Surrogate-model predictions

We ran ML-predicted r²SCAN+rVV10 on a Fd-3m Gd2Ti2O7 (110)/Pm-3m RbAu (110) junction and found that its work of separation is 0.69 J/m2.
When a Fm-3m TiC (100)/Fm-3m Fe3Al (100) junction is calculated with ML-predicted r²SCAN+rVV10, the work of separation is 3.6 J/m2.
We ran ML-predicted r²SCAN+rVV10 on a Fm-3m Ac (110)/Fm-3m Cu (111) junction and found that its work of separation is 2.19 J/m2.
When a Pm-3m HfIr3 (100)/Cmc21 K2Se3 (010) junction is calculated with ML-predicted r²SCAN+rVV10 (remark: this method failed a lab check: work of separation), the work of separation is 2.84 J/m2.
When F-43m InP(110) on Pmc21 ScAlN2(010) [wurtzite (10-10)] is calculated with ML-predicted r²SCAN+rVV10, the work of separation is 1.34 J/m2.
When Fm-3m VN(100) on Pnma SrNbO3(010) is calculated with ML-predicted r²SCAN+rVV10, the work of separation is 2.62 J/m2.
When a Fm-3m Au (100)/Im-3m Na (110) junction is calculated with ML-predicted r²SCAN+rVV10, the work of separation is 1.8 J/m2.
When a R-3m PdCoO2 (0001)/Pnma IrGe (001) junction is calculated with ML-predicted r²SCAN+rVV10, the work of separation is 4.05 J/m2.
When a Pnma Nb2C (100)/Pmc21 ScAlN2 (100) [wurtzite (11-20)] junction is calculated with ML-predicted r²SCAN+rVV10 (remark: this method failed a lab check: work of separation), the work of separation is 2.5 J/m2.
When a P4/mmm CoPt (001)/Pmc21 InGaN2 (010) [wurtzite (10-10)] junction is calculated with ML-predicted r²SCAN+rVV10 (remark: this method failed a lab check: work of separation), the work of separation is 2.69 J/m2.
We ran ML-predicted r²SCAN+rVV10 on an I41/amd WB (001)/P-3m1 CaCd2P2 (0001) junction (remark: this method failed a lab check: work of separation) and found that its work of separation is 1.17 J/m2.
We ran ML-predicted r²SCAN+rVV10 on a Fm-3m HfN (100)/Cmc21 Si2N2O (110) junction (remark: this method failed a lab check: work of separation) and found that its work of separation is 2 J/m2.
When a Fdd2 Y3Ge5 (010)/P2/c ScNbO4 (010) junction is calculated with ML-predicted r²SCAN+rVV10 (remark: this method failed a lab check: work of separation), the work of separation is 1.22 J/m2.
When P213 CoSi(100) on Pm-3m MgAg(100) is calculated with ML-predicted r²SCAN+rVV10, the work of separation is 2.29 J/m2.
We ran ML-predicted r²SCAN+rVV10 on anatase-structured TiO2 (001) covered by Pb (001) (remark: this method failed a lab check: a work of adhesion's change between two substrates) and found that its work of separation is 0.51 J/m2.
We ran ML-predicted r²SCAN+rVV10 on a Pm-3m TmAu (100)/Pnma Pt2Ge3 (201) junction and found that its work of separation is 3.28 J/m2.
When P63/mmc YCuO2(11-22) on Fm-3m NaBr(100) is calculated with ML-predicted r²SCAN+rVV10, the work of separation is 0.65 J/m2.
We ran ML-predicted r²SCAN+rVV10 on an Im-3m Ir3Ge7 (100)/Imm2 Cu2SnTe3 (010) junction and found that its work of separation is 1.02 J/m2.
We ran ML-predicted r²SCAN+rVV10 on an Im-3m Nb (100)/Pm-3m RbCaF3 (110) junction (remark: this method failed a lab check: work of separation) and found that its work of separation is 0.87 J/m2.
We ran ML-predicted r²SCAN+rVV10 on a Fm-3m VN (100)/Fm-3m Fe3Si (111) junction and found that its work of separation is 2.76 J/m2.
When an Im-3m Ta (100)/P63/mmc Zr3Al3C5 (0001) junction is calculated with ML-predicted r²SCAN+rVV10, the work of separation is 3.15 J/m2.
We ran ML-predicted r²SCAN+rVV10 on CuZn(110) on Y2Si2O7(110) (thortveitite structure) (remark: this method failed a lab check: a work of adhesion's change between two substrates) and found that its work of separation is 0.85 J/m2.
We ran ML-predicted r²SCAN+rVV10 on a Pnma IrGe (001)/Pbcn Rh2O3 (010) junction (remark: this method failed a lab check: work of separation) and found that its work of separation is 2.54 J/m2.
We ran ML-predicted r²SCAN+rVV10 on Zn(0001) on GeO2(110) (rutile structure) (remark: this method failed a lab check: a work of adhesion's change between two substrates) and found that its work of separation is 0.83 J/m2.
When P6/mmm YB2(10-11) on R-3m NaTmS2(0001) is calculated with ML-predicted r²SCAN+rVV10 (remark: this method failed a lab check: work of separation), the work of separation is 0.94 J/m2.
When Ccce AuSn4(010) on P4/mmm BaNb4O6(001) is calculated with ML-predicted r²SCAN+rVV10, the work of separation is 0.78 J/m2.
When a Pnma Cr3C2 (001)/Fm-3m SrS (100) junction is calculated with ML-predicted r²SCAN+rVV10 (remark: this method failed a lab check: work of separation), the work of separation is 1.27 J/m2.
We ran ML-predicted r²SCAN+rVV10 on a C2/m Nb2Se (001)/I41/amd ThCl4 (101) junction (remark: this method failed a lab check: work of separation) and found that its work of separation is 0.67 J/m2.
When a P21/m MoTe2 (001)/Pnma TiSi (001) junction is calculated with ML-predicted r²SCAN+rVV10, the work of separation is 1.27 J/m2.
We ran ML-predicted r²SCAN+rVV10 on P4/mmm SrNb4O6(001) on P-3m1 PtS2(0001) (remark: this method failed a lab check: work of separation) and found that its work of separation is 1.35 J/m2.
When a P4/mmm MnPd (110)/Pbcn Mo2C (010) junction is calculated with ML-predicted r²SCAN+rVV10, the work of separation is 3.51 J/m2.
We ran ML-predicted r²SCAN+rVV10 on a P42/mnm MgH2 (110)/Ibam SiSe2 (010) junction and found that its work of separation is 0.18 J/m2.